Task: estimate the ML-GW (G0W0@HSE06) result for CuP₂ [P2₁/c, #14].
Answer: predicted band gap 1.36 eV

Task: estimate the ML-HSE06 hybrid DFT result for Gd₂Zn₂O₅ [I4̄2d, #122].
Answer: predicted band gap 3.53 eV

Task: estimate the ML-HSE06 hybrid DFT result for Ba₂₄MnMo₇O₄₈ [P1, #1].
Answer: predicted band gap 1.60 eV

Task: estimate the ML-HSE06 hybrid DFT result for CaMnS₂ [R3̄m, #166].
Answer: predicted band gap 3.23 eV

Q: What does ML-HSE06 hybrid DFT give for CsRb3Mg2Pb2 [Pm]?
A: The predicted band gap is 0.26 eV.

Task: estimate the ML-DD-RSH-CAM result for Fr₂Cd₂S₃ [C2/m, #12].
Answer: predicted band gap 3.12 eV

Q: What does ML-HSE06 hybrid DFT give for Rb₉NaV₅Ag₃Cl₂₇ [C2/m, #12]?
A: The predicted band gap is 0.00 eV.

Task: estimate the ML-HSE06 hybrid DFT result for C₁₂H₁₁ThN₉O₃ [C2, #5].
Answer: predicted band gap 4.66 eV

Task: estimate the ML-HSE06 hybrid DFT result for MgZnMnSiO₆ [Cmce, #64].
Answer: predicted band gap 3.28 eV

Task: estimate the ML-HSE06 hybrid DFT result for BaIr₂O₅ [C2/m, #12].
Answer: predicted band gap 0.00 eV

Q: What does ML-HSE06 hybrid DFT give for Sr₈Ge₄O₁₅(O₂) [P1, #1]?
A: The predicted band gap is 5.05 eV.

Q: What does ML-DD-RSH-CAM with spin-orbit coupling give for C₇H₇NO₆Zn [C2/c, #15]?
A: The predicted band gap is 6.63 eV.